Surrogate-model predictions

ceria (CeO2), (N_i + O_i) complex
functional: ML-DFT-HSE06
remark: shallow levels aren't counted
transition level above valence band (+3/+2): 1.38 eV

monoclinic HfO2 (space group P2_1/c), vacancy-assisted diffusion of substitutional Be on Hf sites, q = -6
functional: estimated DFT-r2SCAN
migration barrier: 1.98 eV